ML estimates for real and hypothetical materials (not simulated directly):

According to ML-DFT (r2SCAN), orthorhombic Cd3MgO4 (No. 31) has a maximum phonon frequency of 571 cm^-1.
According to ML-DFT (r2SCAN), tetragonal Be4ThN4 (No. 131) has a maximum phonon frequency of 1007 cm^-1.